Neural-network predictions for possibly hypothetical materials.

When GaIrScCa (R3m) is calculated with ML-r2SCAN, the reflectance R(λ_dip) is 41 %.
When Ga3Ir4TiBa2 (P-4m2) is calculated with ML-r2SCAN, the reflectance R(λ_dip) is 47 %.
We ran ML-r2SCAN on MoNbTi2 (Cmcm) and found that its reflectance R(λ_dip) is 52 %.
We ran ML-r2SCAN on AlTl8 (I4/mmm) and found that its reflectance R(λ_dip) is 71 %.
When SrPt4Zn8 (I4/mmm) is calculated with ML-r2SCAN, the reflectance R(λ_dip) is 38 %.
When Mn4ZnSe8 (F-43m) is calculated with ML-r2SCAN, the reflectance R(λ_dip) is 30 %.
When SnTiCu2 (P6_3/mmc) is calculated with ML-r2SCAN, the reflectance R(λ_dip) is 47 %.
We ran ML-r2SCAN on Tb6HfSc2Tl3Pt9 (R3m) and found that its reflectance R(λ_dip) is 37 %.
When Mn6GeSe2S3 (C2/m) is calculated with ML-r2SCAN, the reflectance R(λ_dip) is 33 %.
When SrMg4Ni4Pd4 (Cmmm) is calculated with ML-r2SCAN, the reflectance R(λ_dip) is 52 %.
When MgVZr2 (P4/mmm) is calculated with ML-r2SCAN, the reflectance R(λ_dip) is 50 %.
We ran ML-r2SCAN+rVV10 on Y3PSe2 (I4/mmm) and found that its reflectance R(λ_dip) is 11 %.
We ran ML-r2SCAN on Zr2AuBi (P63/mmc) and found that its reflectance R(λ_dip) is 44 %.
We ran ML-r2SCAN+rVV10 on Bi2Fe6Ca (P4/mmm) and found that its reflectance R(λ_dip) is 47 %.
We ran ML-r2SCAN+rVV10 on Au2YLaSb4 (P4mm) and found that its reflectance R(λ_dip) is 52 %.
We ran ML-r2SCAN+rVV10 on ordered Sn0.25Ge0.75 (Pm-3m) and found that its reflectance R(λ_dip) is 74 %.
We ran ML-r2SCAN on Ga2Mn2ErC (P4/mmm) and found that its reflectance R(λ_dip) is 44 %.
We ran ML-r2SCAN on S4NiCa2 (R-3m) and found that its reflectance R(λ_dip) is 16 %.
When Y12Cu3SiSn3Ir9 (P4/mmm) is calculated with ML-r2SCAN, the reflectance R(λ_dip) is 41 %.
When Ir2Ag3Al6Ba3 (R-3) is calculated with ML-r2SCAN, the reflectance R(λ_dip) is 41 %.
We ran ML-r2SCAN on Ni10Co3Hf2As8 (P6_3/mmc) and found that its reflectance R(λ_dip) is 43 %.
When Sc6VZn3Cu4Hg6Au6 (P-4m2) is calculated with ML-r2SCAN, the reflectance R(λ_dip) is 45 %.
When NbSc5N4 (C2/m) is calculated with ML-r2SCAN, the reflectance R(λ_dip) is 27 %.
When Zn3Pd4ScZr2 (P-4m2) is calculated with ML-r2SCAN, the reflectance R(λ_dip) is 42 %.